Predictions of a model fitted to DFT for real and hypothetical materials

When a-Ta14.9Nb13.7O71.4 is calculated with ML-r2SCAN+rVV10 (remark: a learned potential made the glass), the formation energy is -2.93 eV/atom. When the LaScO3–CaZr0.75Ti0.25O3 heterointerface on a (001) La0.5Y0.5Sc0.75Lu0.25O3 substrate is calculated with an ML model of a dielectric-dependent hybrid + SOC (remark: this method failed a lab check), the electron barrier from the first layer into the second is -1.67 eV.